Estimates for ideal, clean interfaces

bcc vanadium (110) on a rock-salt indium monotelluride (110) substrate / ML-predicted r²SCAN+rVV10 / W_sep: 2.36 J/m2